ML-r2SCAN meta-GGA gives Fe0.64P0.17B0.1Co0.09 metallic glass (remark: a learned potential made the glass) a dens. of 7.12 g/cm3.
ML-r2SCAN+rVV10 gives a-Se0.53S0.42Si0.05 (remark: a learned potential made the glass) a dens. of 3.17 g/cm3.
ML-r2SCAN+rVV10 predicts that a-Te0.59Ni0.29As0.12 (remark: a learned potential made the glass) has a dens. of 5.88 g/cm3.
ML-r2SCAN+rVV10 gives a-Se0.63La0.14Sb0.13Te0.1 (remark: a learned potential made the glass) a dens. of 5.29 g/cm3.